This document contains no calculations or measurements, only machine-learned estimates of what each named method would give. Some random noise has been added.

Result for the Cu_i defect placed at the Hf<sub>5</sub>Ge<sub>3</sub>-on-Si(110) interface (remark: an idealized interface), ML-DFT-r2SCAN level, segregation energy: -1.70 eV.
Entry for an interstitial sodium atom at the Y/Si(111) interface (remark: an idealized interface): ML-DFT-r2SCAN segregation energy (dopant energy at the best interface site minus that inside the semiconductor) = about 0.0 eV.
The ML-DFT-r2SCAN functional places the segregation energy (best interface site versus semiconductor bulk, negative values favour pile-up) for the lithium interstitial at an interface site in the Y<sub>3</sub>Si<sub>5</sub>/Ge(100) stack (remark: an idealized interface) at -0.36 eV.
The ML-DFT-r2SCAN value of the energy of segregation (dopant at the optimal interface site minus dopant in the semiconductor) for the Ni<sub>3</sub>Ge/Si(110) heterointerface hosting platinum at an interstitial site (remark: an idealized interface) is -1.5 eV.
The ML-DFT-r2SCAN best-site segregation energy (interface minus semiconductor interior) for a substitutional beryllium atom at the interface that Si(111) forms with ZrGe (remark: an idealized interface) is -2.7 eV.
This section concerns tungsten at an interstitial site in the interfacial region of Sb/Si(100) (remark: an idealized interface), whose best-site segregation energy in ML-DFT-r2SCAN is about -0.11 eV.
For an interstitial fluorine atom at the amorphous Ga<sub>2</sub>O<sub>3</sub>/Si(100) interface (remark: an idealized interface; a learned potential made the glass), the ML-DFT-r2SCAN interface segregation energy is -2.13 eV.
With exchange and correlation described by ML-DFT-HSE06, the E<sub>b</sub> (isolated defects minus complex) for neutral pair from neutral constituents for Be on Ga's site next to Cl on As's site in zinc-blende GaAs (F-43m) is 1.7 eV.
Entry for the complex formed when a single hafnium interstitial joins a vacancy with one In on neighbouring lattice sites in α-germanium: ML-DFT-HSE06 interstitial binding energy (relative to the existing neutral cluster and a distant neutral interstitial, positive if bound) = about 2.57 eV.
Turning to an interface between amorphous Sn<sub>0.6</sub>Zn<sub>0.4</sub>O<sub>1.6</sub> and Si(100) containing tellurium occupying one Si site (remark: an idealized interface; a learned potential made the glass), the ML-DFT-r2SCAN segregation energy (dopant energy at the best interface site minus that inside the semiconductor) amounts to -2.3 eV.
For an interstitial platinum atom at an interface site in the PtIn<sub>2</sub> (relaxed from COD 9009697)/Si(100) stack (remark: an idealized interface), we find the ML-DFT-r2SCAN interfacial segregation energy (energy at the preferred interface site, taking the semiconductor interior as zero) to be about -1.77 eV.
